Calculated results with some random noise added

approximate HSE06 predicts that the Na_Zn-V_Zn pair in B4 ZnO (remark: a level of Na_Zn may be missing) has an energy gain upon Na_Zn(-1) + v_Zn(-1) → Na_Zn–v_Zn(-2) of -0.14 eV.
approximate HSE06 predicts that a Mg_In substitution next to a vacant indium site in bixbyite In2O3 has a binding energy, neutral complex from neutral partners of 1.37 eV.
approximate HSE06 gives the Cl_O-N_O complex in β-Ga2O3 (C2/m) (remark: Cl_O–N_O(+4) may not be converged) a binding energy (attraction positive) for Cl_O(+1) + N_O(+3) → Cl_O–N_O(+4) of -1.62 eV.
approximate HSE06 gives a vacant O site in HfZrO4 (Pc) (an ordered alloy) a transition level above valence band (-1/-2) of 4.93 eV.
approximate HSE06 predicts that Ga in place of one Al atom next to substitutional N on the O sublattice in θ-Al2O3 (C2/m) has a binding energy (attraction positive) for Ga_Al(0) + N_O(+1) → Ga_Al–N_O(+1) of 0.34 eV.
approximate HSE06 predicts that La substituting for Ca adjacent to one La atom in place of a host Ca atom in CaF2 (Fm-3m) has a binding energy (Fermi level at the host's own trapped hole's level) of -0.65 eV.
approximate HSE06 gives the Ge_Si-Pt_Si complex in silicon a ε(+1/0) measured down from the conduction band edge of 0.93 eV.
approximate HSE06 predicts that a complex of S replacing a N atom and an extra, interstitial H atom in BN (F-43m) (remark: S_N–H_i(+2) is lower with its parts further apart) has a +2/0 transition level relative to the CBM (downward) of 2.72 eV.